# Approximate values from a learned model for real and hypothetical materials (not first-principles results)

With ML-DFT-r2SCAN, we obtain for Ba3Sr4Ca (Immm) a predicted E_gap of 0.00 eV.

With ML-DFT-r2SCAN, we obtain for K2Eu(CO3)2 (R-3m) an electronic part of the relative permittivity (εel) of 2.89.

With ML-DFT-r2SCAN, we obtain for Ba2Os5Al4 (Fmmm) a Drude plasma frequency of 2.76 eV.

Calculations on the (0 1 1) face of Ag6F6 (P21/c) with ML-r2SCAN+rVV10 yield a surface energy per unit area of 0.65 J m⁻².

With ML-DFT-r2SCAN, we obtain for amorphous Si42Ta40La18 oxynitride with 33% N (remark: a learned potential made the glass) a per-atom formation energy of -2.40 eV/atom.

With ML-DFT-r2SCAN, we obtain for a dilute La solute in Ta (Im-3m) a heat of solution ΔH_sol from the pure element of 2.89 eV.

With ML-DFT-r2SCAN, we obtain for the Au host with Hg solute at T = 550 K a free energy of grain boundary segregation of -0.27 eV.

Calculations on NiSc2SnO6 (R3) with ML-DFT-HSE06 yield a predicted E_gap of 4.93 eV.

Calculations on amorphous Te-Ge-S (32 at.% Ge and 22 at.% S, balance Te) with an ML model of a learned potential yield a density of 4.58 g/cm³.

Calculations on S on O's site in CaV2O6 (Pbcn) (in the growth that favours it most) with ML-r2SCAN with HSE06 band edges (remark: further charges may be stable) yield an E_form (EF at midgap) of 2.65 eV.

Calculations on YScO3 (C2/c) with ML-DFT-r2SCAN yield a total (electronic + ionic) dielectric constant of 18.0.

Calculations on K3BiTe4 (I-43m) with ML-r2SCAN+rVV10 yield a compression modulus of 16.5 GPa.

Calculations on CsH3As4O12 (C2) with ML-DFT-r2SCAN yield a hole eff. mass of 14.3 m_0.

Calculations on TbMo5ReSe2S6 (P1) with ML-r2SCAN, without spin-orbit coupling, over all directions yield a me* of 2.01 m_0.

With ML-DFT-r2SCAN, we obtain for YPd5Si7 (Imm2) a predicted E_gap of 0.00 eV.

Calculations on the iron (110)/molybdenum disilicide-structured molybdenum disilicide (001) interface with ML-r2SCAN+rVV10 (remark: this method failed a lab check) yield a separation work of 4.28 J m⁻².

With ML-HSE06 with spin–orbit coupling, we obtain for the junction between Si0.28125Ge0.71875 and ZnS0.5625Te0.4375, (110) orientation, at the in-plane lattice constant of Si0.75Ge0.25 (remark: this method failed a lab check) a CBO (ZnS0.5625Te0.4375 − Si0.28125Ge0.71875) of 0.28 eV.

With ML-DFT-r2SCAN, we obtain for Cs2Ni(N3)4 (Pca21) a formation energy from the elements of 0.11 eV/atom.

Calculations on Y7ThCo8 (Fm-3m) with ML-DFT-r2SCAN yield a G of 45.9 GPa.

With ML-DFT-r2SCAN, we obtain for La6Ga2Bi (Immm) a Drude plasma frequency of 1.45 eV.

With an ML model of a dielectric-dependent hybrid with spin–orbit coupling, we obtain for the junction between β-AlGaO3 and β-AlIn0.25Ga0.75O3, (001) orientation, at the in-plane lattice constant of β-Al1.25In0.25Ga0.5O3 (remark: this method failed a lab check) a VBO (β-AlGaO3 − β-AlIn0.25Ga0.75O3) of 0.00 eV.

With ML-DFT-r2SCAN, we obtain for SrRhCuSb2 (P4/nmm) a Drude plasma frequency of 4.31 eV.

With ML-DFT-r2SCAN, we obtain for NbRe2Al (Fm-3m) a Drude plasma frequency of 6.21 eV.

Calculations on C2/m TaAs2(20-1) on P4/mmm BaNb4O6(001) with ML-r2SCAN+rVV10 (remark: this method failed a lab check) yield an ideal work of separation (W_sep) of 1.27 J m⁻².

Calculations on the junction between BaZr0.75Ti0.25O3 and LaAl0.25Y0.75O3, (001) orientation, at the in-plane lattice constant of KNbO3 with an ML model of a dielectric-dependent hybrid with spin–orbit coupling (remark: this method failed a lab check) yield a CBO (LaAl0.25Y0.75O3 − BaZr0.75Ti0.25O3) of 2.61 eV.

With ML-DFT-r2SCAN, we obtain for the (2 2 1) face of WIr3 (Pm-3m) an E_vac − EF of 4.95 eV.

With ML-DFT-r2SCAN, we obtain for amorphous AlSiNbON (14.6 at.% Al, 12.8 at.% Si, 10.1 at.% Nb, 41.9 at.% O and 20.6 at.% N) (remark: a learned potential made the glass) an ε(0) of 11.5.

Calculations on Mg4AuGa3 (P4/mmm) with an ML model of the bands' velocities (r2SCAN, with PBEsol's spin-orbit correction) yield a ħω_p (r²SCAN) of 8.38 eV.

With ML-r2SCAN+rVV10 with HSE06 band edges, we obtain for the platinum (111)/scheelite-structured lead tungstate (001) interface a Schottky barrier to the conduction band of 2.17 eV.

Calculations on the (0 2 1) face of TiNb4S4 (Cm) with ML-DFT-r2SCAN yield an E_vac − EF of 3.76 eV.

With ML-DFT-r2SCAN, we obtain for NaLiC12 (Pmmm) a Drude plasma frequency of 5.10 eV.

Calculations on the neutral Ca vacancy in Ca4RuSi (P4/nmm) (Ca-rich) with ML-DFT-r2SCAN yield a defect formation enthalpy ΔHf of 1.24 eV.